Estimated by a model fitted to DFT

compound; symmetry; case; functional; remark; result
α-Al2O3; -; Ge_Al-Li_i complex; ML-estimated HSE06 hybrid DFT; shallow levels aren't counted; (2+/0) level relative to the valence band maximum 4.98 eV
hexagonal GaN; -; H_i-K_i complex; ML-estimated HSE06 hybrid DFT; -; binding energy for neutral pair from neutral constituents (positive = bound) 1.66 eV
α-quartz SiO2; -; Y_Si-Li_i complex; surrogate HSE06 hybrid DFT; -; binding energy for p-type limit, E_F = E_v (positive = bound) -0.12 eV
monoclinic HfO2; P21/c; Li on Hf's site next to interstitial C; ML-predicted HSE06 hybrid DFT; shallow levels aren't counted; (3+/+) level relative to the valence band maximum 0.79 eV
3C-SiC; -; diffusion of interstitial iron, singly positive; surrogate HSE06 hybrid DFT; -; migration barrier 2.55 eV
w-AlN; -; Zr_Al-Cl_i complex; ML-predicted HSE06 hybrid DFT; shallow levels aren't counted; (−/2−) level relative to the valence band maximum 5.49 eV
monoclinic ZrO2; P21/c; N on O's site next to interstitial O; surrogate HSE06 hybrid DFT; shallow levels aren't counted; (2+/+) level's depth below the conduction band minimum 3.09 eV